1. nickel arsenide (10-10) grown on 6H silicon carbide (0001)B: ML-r2SCAN+rVV10 (remark: this method failed a lab check) work of separation 2.44 J/m²
2. amorphous zirconium aluminum oxynitride (Zr0.9Al0.1O0.895N0.703): ML-r2SCAN+rVV10 (remark: a learned potential made the glass) formation energy -2.70 eV/atom
3. Y3ScO6 (Ia-3), scandium–yttrium anti-site defect pair, charge: 0: ML-r2SCAN energy to exchange two nearby atoms -0.10 eV
4. MgAl2SnP4 (I-42m): ML-r2SCAN+rVV10 bulk modulus 78 GPa
5. BaY2ZnS5 (P213): ML-HSE06 estimated band gap 2.95 eV
6. Mg6Al6AgAu2 (I4/mmm): ML-r2SCAN estimated band gap 0.00 eV
7. AlSb0.9375As0.0625/In0.5625Al0.4375Sb heterojunction on a (110) GaSb substrate: ML-HSE06 + spin-orbit coupling (remark: this method failed a lab check) hole barrier from the first layer into the second -0.49 eV
8. SnSbSeSF (C2/m): ML-GW (G0W0 from r2SCAN) estimated band gap 1.52 eV
9. amorphous yttrium silicon oxynitride (Y0.69Si0.31O0.934N0.481): ML-r2SCAN (remark: a learned potential made the glass) formation energy -2.81 eV/atom
10. interface between barium(110) and niobium pentoxide (100) (B-type pentoxide structure): ML-r2SCAN+rVV10 (remark: this method failed a lab check) work of separation 2.18 J/m²
11. amorphous Ga72Hf14Si10Zr4 oxide: ML-r2SCAN+rVV10 (remark: a learned potential made the glass) density 5.59 g/cm³
12. Li3YBi2S6 (C2/m): ML-r2SCAN hole mass 0.58 m_e
13. Rb2NbAs3(11-1) surface (C2/m): ML-r2SCAN ionization potential 3.15 eV
14. V2Ru4FeGe (R-3m): ML-r2SCAN bulk modulus 259 GPa
15. osmium(0001)/indium monoselenide (0001) [P-6m2] interface: ML-r2SCAN+rVV10 with HSE06 band edges (remark: this method failed a lab check) electron barrier 0.07 eV
16. Pr2BC (C2/m): ML-r2SCAN+rVV10 shear modulus 21.6 GPa
17. WRh3 on top of gallium arsenide (110): ML-r2SCAN interface energy 0.73 J/m²
18. TmIn3(111) grown on ceria(111): ML-r2SCAN+rVV10 (remark: this method failed a lab check) work of separation 1.66 J/m²
19. Ca4Ti2P2N(001) surface (Imm2): ML-r2SCAN+rVV10 work function 2.64 eV
20. La3FeIn4 (P4/mmm): ML-r2SCAN shear modulus 25.7 GPa
21. amorphous Si0.42Hf0.36Ta0.22Ox: ML-r2SCAN (remark: a learned potential made the glass) static dielectric constant 9.8
22. amorphous Hf0.62Sr0.38Ox: ML-r2SCAN+rVV10 (remark: a learned potential made the glass) density 7.38 g/cm³
23. amorphous Sr47Si28Hf25 oxide: ML-r2SCAN (remark: a learned potential made the glass) static dielectric constant 11.6
24. LaPt3P2(102) surface (C2/m): ML-r2SCAN work function 4.15 eV
25. interface between iron(110) and Li-terminated lithium aluminate (101) (γ-LiAlO2 structure): ML-r2SCAN+rVV10 (remark: this method failed a lab check) work of separation 0.97 J/m²
26. Y9Pu2SI16(010) surface (P-1), from the bulk band edges: ML-HSE06 ionization potential 3.90 eV
27. germanium/In0.625Al0.3125Ga0.0625As0.75P0.25 heterojunction on a (001) ZnSe substrate: ML-HSE06 + spin-orbit coupling (remark: this method failed a lab check) hole barrier from the first layer into the second 0.66 eV
28. Te (R-3m), dilute Mn solute: ML-r2SCAN+rVV10 heat of solution from its element -0.79 eV
29. amorphous Zr48Al32Hf11Y9 oxynitride with 5% N: ML-r2SCAN+rVV10 (remark: a learned potential made the glass) Young's modulus 143 GPa
30. LaBeSi2 (P-6m2): ML-r2SCAN bulk modulus 91 GPa
31. amorphous gallium tin indium oxide (Sn/(Ga+Sn+In) = 0.32, In/(Ga+Sn+In) = 0.3): ML-r2SCAN (remark: a learned potential made the glass) static dielectric constant 14.2
32. DyGaTl(10-13) surface (P6_3/mmc): ML-r2SCAN surface energy 0.93 J/m2